Estimated by a model fitted to DFT

wurtzite GaN, P on the Ga sublattice next to substitutional Cd on the Ga site; ML-HSE06; neutral-state association energy: 3.54 eV
β-Si3N4, nearest-neighbor pair of a Fe_i interstitial and Ba substituting for Si; ML-HSE06; complex binding energy, Ba_Si(-2) + Fe_i(0) → Ba_Si–Fe_i(-2): 0.64 eV
zinc-blende GaAs (space group F-43m), S occupying one As site and the Li-on-Ga substitution side by side; estimated HSE06; binding energy, neutral complex from neutral partners: 2.21 eV
CuAu-I ordered InGaAs2 (space group P-4m2), Sc on In's site next to Y on In's site, an ordered alloy; ML-estimated HSE06; pair binding energy (Sc_In(0) + Y_In(0) → Sc_In–Y_In(0)): -0.01 eV
zinc-blende AlAs (space group F-43m), substitutional Cd on the Al site directly beside an extra Cu atom between lattice sites; ML-estimated HSE06; complex binding energy with E_F at the valence band's top: 0.56 eV
monoclinic HfO2 (space group P21/c), nearest-neighbor pair of Te replacing an O atom and substitutional Ta on the Hf sublattice; ML-estimated HSE06; complex binding energy for total charge +1: 0.4 eV
diamond-cubic Ge (space group Fd-3m), nearest-neighbor pair of interstitial Mn and Mg at a Ge site; estimated HSE06; Fermi-level-dependent binding energy at the valence band's top: 1.52 eV
diamond, nearest-neighbor pair of substitutional Be on the C sublattice and Be on the C site; surrogate HSE06; binding energy (positive if they attract) (Be_C(-2) + Be_C(-1) → Be_C–Be_C(-3)): -1.48 eV
zinc-blende GaP (space group F-43m), vacant Ga site next to an O_i interstitial; surrogate HSE06; binding energy when E_F lies at the valence band's top: 1.37 eV
tetragonal SrTiO3 (space group I4/mcm), complex of Al at a site normally held by Ti and one Sb atom in place of a host Ti atom at nearest-neighbour separation; ML-estimated HSE06; fixed-charge binding energy for Al_Ti(+1) + Sb_Ti(+1) → Al_Ti–Sb_Ti(+2): 0.01 eV
theta-Al2O3 (space group C2/m), Cr_i-Li_i complex; surrogate HSE06; equilibrium binding energy at the conduction band's bottom: 0.85 eV
wurtzite BeO, complex of B at a Be site and Sr in place of one Be atom; ML-estimated HSE06; binding energy (attraction positive) for B_Be(-1) + Sr_Be(0) → B_Be–Sr_Be(-1): 0.99 eV
zinc-blende InP, P on In's site next to Te on P's site; estimated HSE06; binding energy (positive if they attract) (Fermi level at the conduction band's bottom): 0.77 eV
diamond cubic Si (space group Fd-3m), 1NN complex of a single Cr interstitial with a vacant Si site; surrogate HSE06; neutral binding energy: 2.87 eV
α-SnO (space group P4/nmm), C interstitial next to one S atom in place of a host O atom; ML-estimated HSE06; binding energy (positive if they attract) (S_O(0) + C_i(+2) → S_O–C_i(+2)): 0.18 eV
InGaZnO4 (space group P2/m), nearest-neighbor pair of a potassium atom at an interstitial site and a Be_In substitution, an ordered alloy; surrogate HSE06; Fermi-level-dependent binding energy at the conduction band's bottom: 0.9 eV
ZrSiO4 (space group I41/amd), Li at a site normally held by Si adjacent to a single P atom replacing Si; estimated HSE06; binding energy (Fermi level at the valence band's top): -0.01 eV
2H-MoS2 (space group P63/mmc), single Ti atom replacing Mo paired with Si occupying one S site at nearest-neighbour distance; ML-HSE06; pair binding energy (Si_S(0) + Ti_Mo(-2) → Si_S–Ti_Mo(-2)): 0.03 eV
rutile GeO2 (space group P42/mnm), In on Ge's site next to K on Ge's site; ML-predicted HSE06; complex binding energy with E_F at the valence band's top: 0.72 eV
wurtzite AlN, complex of the Be_Al substitutional defect and one N atom in an interstitial position at nearest-neighbour separation; estimated HSE06; binding energy for Be_Al(0) + N_i(+1) → Be_Al–N_i(+1): 2.02 eV
β-Ga2O3 (space group C2/m), nearest-neighbor pair of sodium substituting for gallium and aluminum substituting for gallium; surrogate HSE06; complex binding energy, Al_Ga(0) + Na_Ga(+1) → Al_Ga–Na_Ga(+1): 0.15 eV
bixbyite In2O3 (space group Ia-3), extra O atom between lattice sites and Cl at a site normally held by O side by side; surrogate HSE06; binding energy when E_F lies at mid-gap: 0.04 eV
4H-SiC (space group P63mc), complex of B replacing a C atom and substitutional Mg on the Si sublattice; ML-HSE06; binding energy (attraction positive) for B_C(-1) + Mg_Si(0) → B_C–Mg_Si(-1): 1.14 eV
bulk 2H-WSe2, complex of Hf replacing a W atom and substitutional O on the Se sublattice; ML-HSE06; binding energy (positive if they attract) (between neutral defects): 0.6 eV
cubic Y2O3 (space group Ia-3), C_O-Hf_Y pair; ML-estimated HSE06; charge-conserving binding energy for C_O(+2) + Hf_Y(+1) → C_O–Hf_Y(+3): 0.03 eV
Hf0.5Zr0.5O2 in hafnia's polar orthorhombic form, with Hf and Zr in alternate (001) planes, single Ta atom replacing Hf in the first coordination shell of the Ta_Hf substitutional defect; ML-estimated HSE06; energy lowering upon pairing, Ta_Hf(+1) + Ta_Hf(+1) → Ta_Hf–Ta_Hf(+2): 0.01 eV
CaF2 (space group Fm-3m), complex of Li substituting for Ca and a single Lu atom replacing Ca at nearest-neighbour separation; ML-HSE06; binding energy of the neutral pair: 8.08 eV
alpha-quartz SiO2 (space group P3221), vacancy of O next to interstitial H; ML-predicted HSE06; pair binding energy at total charge +1: 0.99 eV
zinc-blende ZnTe, K at a site normally held by Zn immediately neighbouring the Zr_Zn substitutional defect; ML-estimated HSE06; binding energy with pair and constituents neutral: 1.55 eV
hafnon (HfSiO4), In on Si's site next to Nb on Si's site; ML-predicted HSE06; binding energy (Fermi level at the conduction band's bottom): -0.25 eV
rutile SnO2, nearest-neighbour pair of a single Ti atom replacing Sn and N occupying one O site; ML-estimated HSE06; stabilization energy of the pair in N_O(+3) + Ti_Sn(0) → N_O–Ti_Sn(+3): 1.05 eV
hexagonal La2O3 (space group P-3m1), I-on-O substitution and the In-on-La substitution on neighbouring sites; ML-HSE06; neutral binding energy: 1.18 eV